Approximate values: calculated results with some random noise added.

In this work, the lowest energy found relative to the nearest-neighbour configuration for defects 4.7 Å apart in charge state 0 for Be on Ga's site next to Te on As's site in zinc-blende GaAs (F-43m) at the approximate r2SCAN level is 0.20 eV.
The lowest energy found relative to the nearest-neighbour configuration for defects 3.81 Å apart in charge state -2 for an oxygen–tin divacancy in tetragonal rutile tin(IV) oxide (remark: v_O–v_Sn can rearrange into a lower defect), according to approximate r2SCAN, is about 2.2 eV.
As for a pair made of chlorine incorporated on the oxygen sublattice and nitrogen incorporated on the oxygen sublattice in B4 zinc monoxide, the lowest energy found relative to the nearest-neighbour configuration for defects 4.56 Å apart in charge state 0 with approximate r2SCAN comes out at 0.1 eV.
In the case of Ge on Y's site next to N on O's site in cubic Y2O3 (Ia-3), the lowest energy found relative to the nearest-neighbour configuration for defects 5.23 Å apart in charge state 0 from approximate r2SCAN is 1.12 eV.
Within approximate r2SCAN, the lowest energy found relative to the nearest-neighbour configuration for defects 4.13 Å apart in charge state +4 for an oxygen divacancy in bixbyite diindium trioxide comes to 0.4 eV.
What does approximate r2SCAN give for the lowest energy found relative to the nearest-neighbour configuration for defects 4.52 Å apart in charge state 0 of C on Si's site next to Ge on Si's site in diamond cubic Si (Fd-3m)? about -0.17 eV.
Evaluating the lowest energy found relative to the nearest-neighbour configuration for defects 4.77 Å apart in charge state 0 for Cl on S's site next to N on S's site in 2H-MoS2 (P63/mmc) with approximate r2SCAN gives 0.35 eV.
In the approximate r2SCAN description of a pair made of nitrogen incorporated on the oxygen sublattice and silicon incorporated on the scandium sublattice in cubic scandium sesquioxide, the lowest energy found relative to the nearest-neighbour configuration for defects 4.17 Å apart in charge state 0 is about 0.49 eV.
System: a pair made of gallium incorporated on the germanium sublattice and a vacant oxygen site in rutile germanium(IV) oxide (P4<sub>2</sub>/mnm); functional: approximate r2SCAN; lowest energy found relative to the nearest-neighbour configuration for defects 3.93 Å apart in charge state +1: 0.52 eV.
Applied to a pair made of substitutional aluminum and substitutional nitrogen in cubic diamond (carbon), approximate r2SCAN gives the lowest energy found relative to the nearest-neighbour configuration for defects 3.56 Å apart in charge state 0 as 2.41 eV.
The table lists the approximate r2SCAN lowest energy found relative to the nearest-neighbour configuration for defects 5.45 Å apart in charge state +2 for P on Si's site next to Sb on Si's site in diamond cubic Si (Fd-3m) as -0.20 eV.
In the case of a pair made of fluorine incorporated on the sulfur sublattice and tantalum incorporated on the molybdenum sublattice in 2H-moly disulfide (P6<sub>3</sub>/mmc), the lowest energy found relative to the nearest-neighbour configuration for defects 4.61 Å apart in charge state 0 from approximate r2SCAN is about 0.4 eV.
For a pair made of oxygen incorporated on the nitrogen sublattice and zinc incorporated on the gallium sublattice in wurtzite gallium mononitride, the lowest energy found relative to the nearest-neighbour configuration for defects 3.74 Å apart in charge state 0 at the approximate r2SCAN level of theory is 0.77 eV.
Within the approximate r2SCAN approximation, the lowest energy found relative to the nearest-neighbour configuration for defects 5.45 Å apart in charge state +1 for N on P's site next to S on P's site in zinc-blende GaP (F-43m) takes the value 0.11 eV.
Approximate r2SCAN | a pair made of nitrogen incorporated on the oxygen sublattice and yttrium incorporated on the zirconium sublattice in hafnium zirconate (Pc, modeled as an ordered alloy) | lowest energy found relative to the nearest-neighbour configuration for defects 4.02 Å apart in charge state -2 | -0.29 eV
For a system consisting of a pair made of gallium incorporated on the aluminum sublattice and nitrogen incorporated on the oxygen sublattice in θ-aluminum(III) oxide, the approximate r2SCAN lowest energy found relative to the nearest-neighbour configuration for defects 4.21 Å apart in charge state -1 is 0.5 eV.
The approximate r2SCAN data give the lowest energy found relative to the nearest-neighbour configuration for defects 4.72 Å apart in charge state -4 for a pair made of nitrogen incorporated on the oxygen sublattice and a vacant yttrium site in cubic yttrium sesquioxide (remark: N_O–v_Y(-4) may not be converged) as about -0.9 eV.
